{"compound": "Ce₂HfMg₄Zn₂O₁₂", "space_group": "No. 55", "method": "ML-DFT-r2SCAN", "mh [m0]": 2.61}
{"compound": "NaTaO₃–SrGeO₃ heterointerface, (001) orientation, at the in-plane lattice constant of SrTiO₃", "method": "an ML model of a dielectric-dependent hybrid + spin-orbit coupling", "remark": "this method failed a lab check", "Ec(SrGeO₃) - Ec(NaTaO₃) [eV]": -1.82}
{"compound": "TiN(001) on Ni2Si(100) (Co2Si structure)", "method": "ML-r²SCAN+rVV10", "remark": "this method failed a lab check", "interfacial work of separation [J/m²]": 2.27}
{"compound": "Al₂Se₃ (aluminum selenide)", "space_group": "No. 9", "system": "Be substitutional on Al", "method": "an ML model of the study of a defect (r²SCAN, against HSE06's band edges)", "remark": "further charges may be stable", "defect formation energy for a midgap Fermi level, minimized over the allowed atomic chemical potentials [eV]": -0.08}
{"compound": "GeSb₂S₄", "space_group": "No. 5", "method": "ML-DD-r²SCANH with spin-orbit coupling", "predicted Eg [eV]": 1.55}
{"compound": "RbAgCeBr6", "space_group": "P-31c", "system": "(10-13) surface", "method": "ML-r²SCAN+rVV10", "surface energy σ [J/m²]": 0.21}
{"compound": "CsGaCr₂O₈", "space_group": "No. 12", "system": "S substitutional on O", "method": "ML-DFT-HSE06", "remark": "further charges may be stable", "(+1/0) level relative to the valence band maximum [eV]": 1.97}
{"compound": "InBS₃", "space_group": "No. 148", "system": "(0001) face", "method": "ML-r²SCAN+rVV10", "valence band maximum below the vacuum level [eV]": 6.76}
{"compound": "BaZn2WN4", "space_group": "I-42m", "method": "ML-DFT-HSE06", "high-frequency dielectric constant ε∞": 6.04}
{"compound": "La₃GaC₃", "space_group": "No. 51", "method": "ML-DFT-r2SCAN", "bulk modulus [GPa]": 67}
{"compound": "Sc₃Ni₂Al", "space_group": "No. 123", "method": "ML-DFT-r2SCAN", "bulk modulus [GPa]": 101}
{"compound": "Sr6Ge2O9Te", "space_group": "Fm-3m", "system": "(331) surface", "method": "an ML model of the study of adsorption in HSE06+D4 (starting from r²SCAN's structures)", "ΔE_ads of H (HSE06-D4) [eV]": -1.48}
{"compound": "crystalline Al₃Be in contact with a-HfSiO₄", "method": "ML-DFT-r2SCAN", "remark": "a learned potential made the glass", "unrelaxed W_sep [J/m²]": 1.39}
{"compound": "amorphous Si35Sr24Pd23Mg18 oxynitride with 44% N", "method": "ML-DFT-r2SCAN", "remark": "a learned potential made the glass", "static dielectric constant ε0": 12.4}
{"compound": "orthorhombic Sb₂Se₃ (100)/cubic Co₂MnGa (100) junction, fit 2", "method": "ML-r²SCAN+rVV10", "remark": "this method failed a lab check", "interfacial work of separation [J/m²]": 2.49}
{"compound": "AgCu₂PSe₄", "space_group": "No. 121", "system": "Co substitutional on Cu", "method": "ML-r²SCAN with HSE06 band edges", "remark": "further charges may be stable", "(+1/0) level relative to the valence band maximum [eV]": 0.68}
{"compound": "Ge2Se3Ga", "space_group": "R3", "method": "ML-r²SCAN+rVV10", "bulk modulus [GPa]": 26.8}
{"compound": "β-Al₀.₅In₀.₅GaO₃–β-Al₀.₇₅Ga₁.₂₅O₃ heterointerface, (2̄01) orientation, at the in-plane lattice constant of β-Ga₂O₃", "method": "an ML model of a dielectric-dependent hybrid + spin-orbit coupling", "remark": "this method failed a lab check", "Ev(β-Al₀.₅In₀.₅GaO₃) - Ev(β-Al₀.₇₅Ga₁.₂₅O₃) [eV]": 0.51}
{"compound": "C₁₈H₁₀ClN₃O₃", "space_group": "No. 2", "system": "Cl vacancy defect", "method": "ML-r²SCAN with HSE06 band edges", "remark": "further charges may be stable", "(+1/0) level relative to the valence band maximum [eV]": 0.71}
{"compound": "Eu₂InSn", "space_group": "No. 225", "system": "(110) face", "method": "an ML model of the study of adsorption in HSE06+D4 (starting from r²SCAN's structures)", "E_ads of OH (HSE06+D4) [eV]": -1.71}
{"compound": "ScNi₂ contact on Cd₂SeTe (001)", "method": "ML-DFT-r2SCAN", "areal energy density of the interface [J/m²]": 0.06}
{"compound": "MgMn₂Zn₁₄Cr₈", "space_group": "No. 38", "method": "ML-DFT-r2SCAN", "predicted Eg [eV]": 0.00}
{"compound": "Mo₃Ga contact on H-terminated diamond (001)", "method": "ML-r²SCAN with HSE06 band edges", "remark": "this method failed a lab check", "φBn [eV]": 4.91}
{"compound": "Tl (0001) on top of NaCl (001) (rock salt type)", "method": "ML-r²SCAN+rVV10", "remark": "this method failed a lab check", "interfacial work of separation [J/m²]": 0.26}